Within ML-r²SCAN+rVV10, F-43m InSb(110) on Fd-3m CoAl2O4(111) (remark: this method failed a lab check) is found to have a work of separation of 0.95 J/m². Fd-3m Bi2Ru2O7(100) on Pm-3m Sr3SnO(100) was studied in ML-r²SCAN+rVV10 (remark: this method failed a lab check), where its work of separation equals 2.37 J/m². Within ML-r²SCAN+rVV10, Pa-3 PtAs2(100) on I41/a BaWO4(001) (remark: this method failed a lab check) is found to have a work of separation of 0.50 J/m². TiSi(210) on cubic CdS(110) was studied in ML-r²SCAN+rVV10 (remark: this method failed a lab check), where its work of separation equals 1.01 J/m². Rb2Se3(010) on IrP3(100) was studied in ML-r²SCAN+rVV10 (remark: this method failed a lab check), where its work of separation equals 0.83 J/m². Within ML-r²SCAN+rVV10, Re(0001) on MgNb2O6(100) (remark: this method failed a lab check) is found to have a work of separation of 1.26 J/m². ZnGa2O4(111) on KTaO3(100) was studied in ML-r²SCAN+rVV10 (remark: this method failed a lab check), where its work of separation equals 1.85 J/m². MoP(0001) on YNiSb(110) was studied in ML-r²SCAN+rVV10 (remark: this method failed a lab check), where its work of separation equals 3.29 J/m².